Estimates, from a fitted model

Columns: ML-estimated polycrystalline bulk modulus [GPa]; ML-estimated thermal conductivity k [W/(m K)]; ML-estimated enthalpy of formation ΔH_f [eV/atom]; ML-estimated hardness [GPa]
CaGaB2SbO7: 82 2.1 -2.5 6.8
FeV3: 201 24 -0.14 7.6
As0.05V0.95RhO4: 134 7.2 -1.7 9.2
Ca4Cl6Ni3O9P2: 60 2.6 -2.4 3.87
AuPbPt: 122 16 -0.15 2.54
SSn5: 46.5 13 -0.19 0.93
cubic BaY0.45Zr0.55O2.95 (Pm-3m, #221): 140 4.2 -3.6 7.7
BaCsO4V: 41.4 1.4 -2.8 2.68
H9MnSr: 32.3 2.2 -0.16 2.29
I4Na2Pd: 12.1 0.9 -1.0 0.72
Ge2InLiO6: 103 6.3 -2.0 7.5
SnCd2Mo2: 117 5.3 0.07 3.31
La2C2.925Ge0.1: 91 2.6 -0.35 7.5
cobalt diboride: 255 40 -0.19 16.3
BiRuS: 117 6.0 -0.30 5.5
ZnSb2: 44.8 4.0 -0.12 2.72
TbPGe: 94 11 -1.1 5.6
CeMn2Rh2: 118 8 -0.51 3.92
SrFe2(SiO4)2: 91 3.4 -2.7 7.4
Ir2O4Sr: 173 5.7 -1.5 9.1
BaCu3O12Zr4: 166 3.1 -2.9 10.2